These calculated values have been blurred a little, so none is exact

| Compound | Space group | Case | Functional | Result |
|---|---|---|---|---|
| monoclinic HfO2 | P21/c | Sr on Hf's site next to W on Hf's site | approximate DFT-HSE06 | E_b (positive means attraction) for E_F = E_v + E_g/2 1.04 eV |
| 4H-carborundum | - | (Sc_Si–P_C) defect complex | approximate DFT-HSE06 | E_b (positive means attraction) for (P_C–Sc_Si) (q = 0) formed from P_C (q = +1) + Sc_Si (q = -1) 0.61 eV |